Compound  Space group  System  Method  Remark  Result
Li7ScHf2N6  Cm  -  ML-HSE  -  estimated band gap 3.18 eV
P-3m1 Tm2O2S(0001) on P21/m V2O5(001)  -  -  ML-r2SCAN+rVV10 with HSE06 band edges  4f levels left out  valence offset (film less substrate) 2.37 eV
Nb<sub>3</sub>Se<sub>2</sub>S<sub>4</sub>  P3m1  -  ML-r2SCAN+rVV10  -  estimated band gap 0.00 eV
CrAlO<sub>3</sub>  Pcca  (001) facet  ML-r²SCAN  -  surface energy 1.56 J/m²